Rough figures, taken from calculations and perturbed at random

A V_O vacancy beside a calcium atom occupying an aluminum site in α-Al2O3 (space group R-3c) was studied in approximate HSE06, where its 0/-1 ionization level above the VBM equals 4.53 eV.

A nearest-neighbor pair of a missing O atom and N at an O site in orthorhombic Si2N2O was studied in approximate HSE06, where its E(0/-1) − E_VBM equals 2.06 eV.

Within approximate r2SCAN, mobile interstitial N in charge state +1 in InP (space group F-43m) (zinc-blende, unpaired electrons: 2) (remark: If the spin changes on the way, to 0 unpaired electrons, the barrier in r2SCAN could be as low as 1.08 eV; If the spin changes on the way, to 0 unpaired electrons, the barrier in HSE06 could be as low as 1.18 eV) is found to have a kinetic barrier to long-range diffusion (in all three dimensions) of 2.28 eV.

The nearest-neighbour pair of N at a site normally held by O and N on the O sublattice in hafnon, HfSiO4 was studied in approximate HSE06 (remark: the host may rearrange around N_O–N_O(+3)), where its transition level above valence band (+3/+2) equals 1.95 eV.

Within approximate HSE06, a F_O substitution beside Cl replacing an O atom in baddeleyite (ZrO2) is found to have a neutral complex dissociation energy of 0.16 eV.

Within approximate r2SCAN, interstitially diffusing K with charge +1 in zinc-blende ZnS (remark: The lowest form's or the saddle's largest moves, in the smaller cell and then in HSE06, add up to over 0.8 Å, so HSE06's value is less sure) is found to have an activation energy for migration (in all three dimensions) of 0.42 eV.

C on N's site in wurtzite AlN was studied in approximate HSE06, where its 0/-1 thermodynamic level (from VBM) equals 1.75 eV.

Within approximate HSE06, the B_Ga-V_Ga pair in wurtzite GaN (remark: B_Ga–v_Ga can rearrange into a lower defect) is found to have a binding energy for B_Ga(0) + v_Ga(+1) → B_Ga–v_Ga(+1) of 0.28 eV.

Within approximate HSE06, Be in interstitial configuration, q = +2 in wurtzite ZnO is found to have a diffusion barrier (within the (0 0 1) plane) of 0.93 eV.

Within approximate HSE06, a vacant O site beside substitutional W on the Hf sublattice in m-HfO2 is found to have a location of ε(+2/+1) above the valence band edge of 3.14 eV.

Within approximate HSE06, Ti on Si's site next to interstitial O in 4H-SiC is found to have a distance of the 0/-2 level below the conduction band of 0.69 eV.

An extra Si atom between lattice sites with one Bi atom in place of a host Si atom as its nearest neighbour in silicon was studied in approximate HSE06, where its binding energy associated with Bi_Si(+1) + Si_i(0) → Bi_Si–Si_i(+1) equals 0.02 eV.

A single La vacancy directly beside Hf occupying one La site in hexagonal La2O3 was studied in approximate HSE06 (remark: a level of Hf_La(0) may be missing), where its stabilization energy of the pair in Hf_La(0) + v_La(-3) → Hf_La–v_La(-3) equals 1.04 eV.

The C_O-Zr_In complex in bixbyite In2O3 was studied in approximate HSE06 (remark: the host may rearrange around C_O–Zr_In(+5); C_O–Zr_In(+5) may not be converged; C_O(+6) may not be converged), where its Fermi-level-dependent binding energy at mid-gap equals -1.88 eV.

La vacancy in rhombohedral LaAlO3 was studied in approximate HSE06, where its ε(-2/-3) above the valence band maximum equals 0.77 eV.

The B_Ge substitutional defect adjacent to F at an interstitial site in zinc-blende SiGe (an ordered alloy) was studied in approximate HSE06 (remark: B_Ge–F_i(0) can rearrange into a lower defect; B_Ge–F_i can rearrange into a lower defect; F_i can rearrange into a lower defect), where its neutral binding energy equals 1.37 eV.

Within approximate HSE06, interstitially diffusing Ge with charge 0 in rock-salt MgO is found to have a migration enthalpy (within the (1 1 1) plane) of 0.43 eV.

A single Y atom replacing Sn and F on the O sublattice side by side in litharge-type SnO was studied in approximate HSE06 (remark: F_O–Y_Sn(0) has rearranged away from the named sites), where its binding energy of the 0 complex equals 0.31 eV.

The +1 state of Ag on interstitial sites in germanium was studied in approximate HSE06, where its rate-limiting migration barrier (in all three dimensions) equals 0.92 eV.

Within approximate HSE06, hydrogen migration by the interstitial mechanism in BN (space group P63/mmc) (hexagonal, charge -1) is found to have a migration energy (within the (0 0 1) plane) of 0.3 eV.

The Mg_Cu-N_O complex in cuprite (Cu2O) was studied in approximate HSE06 (remark: Mg_Cu–N_O(0) has rearranged away from the named sites), where its binding energy associated with Mg_Cu(+1) + N_O(-1) → Mg_Cu–N_O(0) equals 1.18 eV.

The Cl_Se-V_Se pair in 2H-WSe2 (space group P63/mmc) was studied in approximate HSE06, where its stabilization energy of the pair in Cl_Se(+1) + v_Se(0) → Cl_Se–v_Se(+1) equals 0.7 eV.

Interstitial In, q = +3 in ZrSiO4 (zircon-type) was studied in approximate r2SCAN, where its migration barrier (along [0 0 1]) equals 0.2 eV.

Within approximate HSE06, interstitial Zn atoms [+2] in WS2 (bulk 2H) is found to have a migration energy (within the (0 0 1) plane) of 0.07 eV.

Be vacancy in bromellite (BeO) was studied in approximate HSE06, where its E(-1/-2) − E_VBM equals 2.45 eV.

Within approximate HSE06, a missing Se atom in zinc-blende ZnSe (space group F-43m) is found to have a ε(+2/0) referenced to the valence band edge of 1.42 eV.

Within approximate r2SCAN, Pd migration by the interstitial mechanism in GaSb (space group F-43m) (zinc-blende, charge 0) is found to have a migration barrier (in all three dimensions) of 0.25 eV.

Pd interstitial in charge state 0 in CaF2 (fluorite-type) was studied in approximate r2SCAN, where its kinetic barrier to long-range diffusion (in all three dimensions) equals 0.45 eV.

A complex of a missing Te atom and a vacant Zn site in sphalerite ZnTe was studied in approximate HSE06 (remark: v_Te can rearrange into a lower defect), where its binding energy at E_F = the conduction band's bottom equals 0.96 eV.

Within approximate HSE06, Sb on As moving with a neighbouring V_As in the +1 charge state in InGaAs2 (ordered zinc-blende) is found to have a migration enthalpy (in all three dimensions) of 2.72 eV.

A complex of the B-on-Ga substitution and a vacancy on the Ga sublattice at nearest-neighbour separation in zinc-blende GaAs (space group F-43m) was studied in approximate HSE06 (remark: B_Ga–v_Ga can rearrange into a lower defect), where its transition level for -2/-3 relative to the VBM equals 0.94 eV.

Within approximate HSE06, the N_O substitutional defect immediately neighbouring Ga substituting for Zn in InGaZnO4 (space group P2/m) (an ordered alloy) is found to have a pair binding energy for a Fermi level at mid-gap of 0.21 eV.